Neural-network predictions for possibly hypothetical materials (not first-principles results):

* AsSeS glass (atomic ratio As:Se:S = 49:43:8): ML-r2SCAN+rVV10 (remark: a learned potential made the glass) per-atom formation energy 0.0 eV per atom
* SiC:H glass (60 at.% Si, 34 at.% C and 6 at.% H, 2.535 g/cm3): ML-r2SCAN+rVV10 (remark: a learned potential made the glass) per-atom formation energy 0.2 eV per atom
* Nb19.6B6.5In3.1W1.9O68.9 glass: ML-r2SCAN+rVV10 (remark: a learned potential made the glass) per-atom formation energy -2.7 eV per atom
* TiNH glass (atomic ratio Ti:N:H = 46:21:33, 2.247 g/cm3): ML-r2SCAN+rVV10 (remark: a learned potential made the glass) per-atom formation energy -1.0 eV per atom
* Ta19.3Ti6.3Hf4.5O69.9 glass: ML-r2SCAN+rVV10 (remark: a learned potential made the glass) per-atom formation energy -3.2 eV per atom
* Si26.1Bi6.3La2.4O65.2 glass: ML-r2SCAN+rVV10 (remark: a learned potential made the glass) per-atom formation energy -2.8 eV per atom
* SiBC:H glass (10 at.% Si, 58 at.% B, 26 at.% C and 6 at.% H, 2.296 g/cm3): ML-r2SCAN+rVV10 (remark: a learned potential made the glass) per-atom formation energy 0.3 eV per atom
* amorphous Si68Al20B12 oxynitride with 20% N: ML-r2SCAN+rVV10 (remark: a learned potential made the glass) per-atom formation energy -2.5 eV per atom
* Hf–Al–O–N glass (33.8 at.% Hf, 1.4 at.% Al, 55.1 at.% O and 9.7 at.% N): ML-r2SCAN+rVV10 (remark: a learned potential made the glass) per-atom formation energy -3.4 eV per atom
* amorphous Fe42Co35B23: ML-r2SCAN (remark: a learned potential made the glass) per-atom formation energy 0.0 eV per atom
* glassy CaZrMgPd (atomic ratio Ca:Zr:Mg:Pd = 64:22:10:4): ML-r2SCAN (remark: a learned potential made the glass) per-atom formation energy 0.1 eV per atom
* Ge20.9Mg8.4Ga6.1Zn2.7O62 glass: ML-r2SCAN+rVV10 (remark: a learned potential made the glass) per-atom formation energy -2.0 eV per atom
* K19.6Nb10.6Y7.2Hf5.1O57.4 glass: ML-r2SCAN+rVV10 (remark: a learned potential made the glass) per-atom formation energy -3.0 eV per atom
* glassy WTiHf (atomic ratio W:Ti:Hf = 60:29:11): ML-r2SCAN (remark: a learned potential made the glass) per-atom formation energy 0.3 eV per atom
* In27.9Zn11.4Ga3O57.7 glass: ML-r2SCAN+rVV10 (remark: a learned potential made the glass) per-atom formation energy -1.7 eV per atom
* glassy CoHfScB (atomic ratio Co:Hf:Sc:B = 67:11:4:18): ML-r2SCAN (remark: a learned potential made the glass) per-atom formation energy -0.1 eV per atom